Task: estimate the ML-r2SCAN+rVV10 result for the Bi(0001)/1L SnS contact.
Answer: unrelaxed separation energy per unit area 0.4 J m⁻²

Q: What does ML-HSE06 + spin-orbit coupling give for the In0.0625Al0.6875Ga0.25N–In0.1875Ga0.8125N heterointerface (substrate: Al0.1875Ga0.8125N(0001)) (remark: this method failed a lab check)?
A: The electron barrier from In0.0625Al0.6875Ga0.25N into In0.1875Ga0.8125N is -1.1 eV.

Q: What does ML-r2SCAN with HSE06 band edges give for a Sb atom occupying a S lattice site in monoclinic Cu2B2SeS3 (space group C2) (at the defect's most favorable μ limit) (remark: further charges may be stable)?
A: The defect formation energy E^f for a mid-gap Fermi level is 2.2 eV.

Task: estimate the ML-r2SCAN with HSE06 band edges result for the Si(110)/ScIr interface, with segregated Be (remark: this method failed a lab check).
Answer: n-SBH 0.4 eV

Q: What does ML-r²SCAN give for the SiGe(110)/RhTe interface?
A: The interfacial energy per unit area (γ_int) is -0.2 J m⁻².

Q: What does ML-HSE give for Co on O's site in KMgP3O9 (space group P-6c2) (remark: further charges may be stable)?
A: The charge-state transition level (+/0) referenced to the VBM is 2.8 eV.

Task: estimate the ML-r2SCAN+rVV10 result for the SnVO3F bilayer (remark: this method failed a lab check).
Answer: work of separation W_sep 0.53 J m⁻²

Task: estimate the ML-r2SCAN+rVV10 with HSE06 band edges result for ZrTe2(0001) [P-3m1] on top of BeO(10-10) [P6_3mc] (remark: this method failed a lab check).
Answer: n-SBH 5.6 eV

Task: estimate the ML-DD-RSH-CAM result for the O vacancy in monoclinic Sr2Ta2O7 (space group C2/m) (remark: further charges may be stable).
Answer: acceptor ionization energy (0/-) 7.2 eV

Q: What does ML-r2SCAN+rVV10 give for a film of Ag3Sn(100) [Pmmn] on La2Zr2O7(110) [Fd-3m] (remark: this method failed a lab check)?
A: The W_sep is 0.6 J m⁻².

Task: estimate the ML-r²SCAN result for the a-ZrO2–crystalline W3TaC4 interface (remark: a learned potential made the glass; this method failed a lab check).
Answer: gate electrode EWF 4.0 eV

Q: What does an ML model of the study of a defect (r2SCAN, against HSE06's band edges) give for a Ce atom occupying a Ge lattice site in chalcopyrite MgGeAs2 (remark: further charges may be stable)?
A: The ΔHf of the defect at EF = E_VBM + Eg/2 in its most favorable growth limit is 2.4 eV.

Task: estimate the ML-G0W0 with spin-orbit coupling result for monoclinic Bi2Te6As2P (space group C2/m).
Answer: estimated bandgap energy 0.4 eV

Q: What does ML-r2SCAN with HSE06 band edges give for the diamond(001)/Gd3Si5 interface (remark: this method failed a lab check; 4f levels left out)?
A: The n-SBH is 4.3 eV.

Q: What does ML-r²SCAN give for tetragonal BiGaRuO6 (space group P4_2nm)?
A: The formation enthalpy is -1.3 eV atom⁻¹.

Q: What does ML-r2SCAN+rVV10 give for orthorhombic CaCu7Te20Mo6Pd2 (space group Pmm2)?
A: The plasma frequency ωp is 1.5 eV.

Task: estimate the ML-r²SCAN result for the (110) surface of NiCu3 (space group Pmmm).
Answer: surface energy per unit area 1.9 J m⁻²

Task: estimate the ML-r2SCAN+rVV10 result for monoclinic Al2Ge2O5(OH)4 (space group P2_1/c).
Answer: ε(0) 6.5

Task: estimate the ML-r2SCAN+rVV10 result for amorphous Ga44Ta32Sn24 oxide (remark: a learned potential made the glass).
Answer: ΔEf -2.3 eV atom⁻¹

Task: estimate the ML model of a dielectric-dependent hybrid + spin-orbit coupling result for the Sr0.5Pb0.5TiO3–LaSc0.25Lu0.75O3 heterointerface (substrate: SrTiO3(001)) (remark: this method failed a lab check).
Answer: hole barrier from Sr0.5Pb0.5TiO3 into LaSc0.25Lu0.75O3 0.6 eV

Task: estimate the ML-r2SCAN+rVV10 with HSE06 band edges result for Ti5Si3(0001) [P6_3/mcm] on top of GeO2(10-11) [P3_121] (remark: this method failed a lab check).
Answer: n-SBH 0.2 eV

Task: estimate the ML-r²SCAN result for Sr7W4O19 (space group C2/m).
Answer: estimated bandgap energy 3.1 eV

Q: What does ML-HSE give for triclinic Cs2CaGeO4 (space group P1)?
A: The estimated bandgap energy is 5.2 eV.

Q: What does ML-r2SCAN, quasi-harmonic to first order give for orthorhombic BSiN2 (space group Pna2_1)?
A: The αV/3 at room temperature (r2SCAN) is 3 10⁻⁶/K.